Learned estimates of DFT results for possibly hypothetical materials:

According to ML-DFT (r2SCAN), FeCoGe2 (Cmmm) has a mean imaginary part of the interband dielectric function from 800 to 2500 nm of 27.5.
At the ML-DFT (r2SCAN) level, FeNi2RuW (R-3m, #166) shows a mean imaginary part of the interband dielectric function from 800 to 2500 nm of 60.6.
At the ML-r2SCAN+rVV10 level, AgCu2Y2 (P4/mbm, #127) shows a mean imaginary part of the interband dielectric function from 800 to 2500 nm of 39.1.
According to ML-DFT (r2SCAN), Yb4ZnIr2 (R-3m) has a mean imaginary part of the interband dielectric function from 800 to 2500 nm of 37.7.
According to ML-DFT (r2SCAN), Au2CaGa2 (P-62m, #189) has a mean imaginary part of the interband dielectric function from 800 to 2500 nm of 41.4.
According to ML-DFT (r2SCAN), PbTh (I41/amd, #141) has a mean imaginary part of the interband dielectric function from 800 to 2500 nm of 35.6.
At the ML-DFT (r2SCAN) level, Zr4SnGeC2 (P-6m2) shows a mean imaginary part of the interband dielectric function from 800 to 2500 nm of 25.5.
At the ML-DFT (r2SCAN) level, Eu2GeLaSi5 (Imm2, #44) shows a mean imaginary part of the interband dielectric function from 800 to 2500 nm of 39.7.
At the ML-DFT (r2SCAN) level, BiPt2Zn (Cmmm, #65) shows a mean imaginary part of the interband dielectric function from 800 to 2500 nm of 34.0.
At the ML-DFT (r2SCAN) level, GaHf4In4 (P2/m, #10) shows a mean imaginary part of the interband dielectric function from 800 to 2500 nm of 36.7.
At the ML-DFT (r2SCAN) level, Sr2Pd5As2 (P4/mmm) shows a mean imaginary part of the interband dielectric function from 800 to 2500 nm of 23.7.
According to ML-DFT (r2SCAN), InSc2SiV2 (P63/mmc, #194) has a mean imaginary part of the interband dielectric function from 800 to 2500 nm of 29.2.